Estimates for ideal, clean interfaces

## cubic VRh3 (100) covered by TiSi2 (010) [Cmcm]
ML-estimated r2SCAN+rVV10 results
work of separation: 4.8 J/m²